# Learned estimates of DFT results for possibly hypothetical materials (not first-principles results)

ML-r²SCAN+rVV10 run on non-crystalline N0.86Ta0.08H0.06 (ρ = 3.136 g/cm³) (remark: a learned potential made the glass; the potential biases the coordination) finished: average coordination number Z = 4
ML-r²SCAN+rVV10 run on amorphous Al63As14Sb23 (remark: a learned potential made the glass) finished: average coordination number Z = 6